Estimates, from a fitted model

Each compound, then its ML-estimated formation enthalpy [eV/atom]
Pu3Os: -0.23
ThPt1.5Pd1.5: -1.02
Ba3In2O15U3: -3.08
CaPuInH3O6: -2.25
Y2.98Th0.02Fe5O12: -2.59
Y2.9Th0.1Fe5O12: -2.60
PuCd3: -0.25
NpSiS4: -1.32